A machine-learned model estimated all of the following values to approximate the stated functional; they are not calculations or measurements. Some random noise has been added.

The surrogate r2SCAN prediction for the relaxed film-substrate work of separation of In(101) on FeSi-type RhSi(110) with 13.0 atoms/nm² of O trapped beneath the film (remark: not checked against measurements) is 2.0 J/m².
[surrogate r2SCAN+rVV10] The interfacial work of separation for an overlayer of Ta(110) on wurtzite-type BeO(11-20) with P at a coverage of 2/3 ML at the buried interface (remark: this method failed a lab check: a work of adhesion's change between two substrates) is about 0.4 J/m2.
Surrogate r2SCAN+rVV10 | the TiN(001)-on-VB(111) (CrB structure) interface carrying Zr at an areal density of 8.6 nm^-2 (remark: this method has passed no lab check, and failed one on pairs that react) | relaxed film-substrate work of separation | 2.9 J/m²
If you need the relaxed work of separation (impurity left on the energetically preferred surface) for TiAl(101) bonded to Ti-ended 211 MAX-type Ti2SnC(0001) with O at a dose of 4.3e14 cm^-2 in between (remark: not checked against measurements), surrogate r2SCAN gives about 2.88 J/m².
What does surrogate r2SCAN give for the film-substrate work of separation (including relaxation, with the impurity remaining on the surface where it is more stable) of Ti(0001) in contact with bismite-type Bi2O3(-101) across an interface containing 3.3 atoms of H per square nanometre (remark: not checked against measurements)? about 4.6 J/m².
Surrogate r2SCAN predicts the relaxed separation work for Ir(111) bonded to B-ended aluminium diboride-type VB2(0001) with an amount of Cl equivalent to 0.67 ML in between (remark: not checked against measurements) to be about 0.7 J/m².
Next is TiN(001)/V2C(110) (ζ-Fe2N structure) with 5.5 Cl atoms per square nanometre between film and substrate (remark: not checked against measurements), where surrogate r2SCAN puts the work of separation (relaxed, with the impurity staying on whichever surface gives the lower energy) at about 0.3 J/m².
If you need the relaxed work of separation for an interface holding 4.7 atoms of Cl per square nanometre between W(110) and MoN(10-11) (δ-MoN structure) (remark: this method has passed no lab check, and failed one on pairs that react), surrogate r2SCAN+rVV10 gives 0.8 J/m².
As for the interface between In(101) and TaN(10-10) (tungsten carbide structure) containing 7.1 atoms of Zr per square nanometre (remark: this method has passed no lab check, and failed one on pairs that react), the work of separation after relaxation with surrogate r2SCAN+rVV10 comes out at 3.0 J/m2.
Note that the surrogate r2SCAN+rVV10 work of separation (relaxed separated slabs minus the joined interface, per unit area, with the impurity on its preferred side) for the Co(0001)-on-fluorite-type CaF2(111) interface carrying 9.2e14 Mn atoms per square centimetre (remark: this method failed a lab check: a work of adhesion's change between two substrates) is 0.5 J/m2.
At the surrogate r2SCAN level, the relaxed work of separation (cost per unit area of detaching the film, with the impurity on the more favourable face) for the RuAl(110)/TiC(001) (rock salt structure) junction incorporating H at a coverage of 0.42 ML (remark: not checked against measurements) is 1.6 J/m².
In this work, the separation energy per unit area (after relaxation, impurity kept on the side that minimizes the energy) for a layer of Cu(111) on a substrate of N-ended TaN(0001) (tungsten carbide structure) with 3.8e14 atoms/cm² of Cl sandwiched between them (remark: not checked against measurements) at the surrogate r2SCAN level is 0.2 J/m².
We consider Sn(100) bonded to MoO2(-101) (tugarinovite structure) with S at 4.6 atoms per nm² in between (remark: this method has passed no lab check, and failed one on pairs that react), for which the surrogate r2SCAN+rVV10 relaxed separation work is about 0.8 J/m2.
Surrogate r2SCAN relaxed film-substrate work of separation for a layer of CuPd(110) on a substrate of RuO2(100) (rutile structure) with B at a coverage of 0.44 ML sandwiched between them (remark: not checked against measurements): 1.39 J/m2.
Modelling the interface between Nb(110) and ZrO2(100) (polar orthorhombic hafnia structure) containing 11.7 atoms/nm² of O (remark: not checked against measurements) with surrogate r2SCAN, one finds that the relaxed film-substrate work of separation is 1.01 J/m².
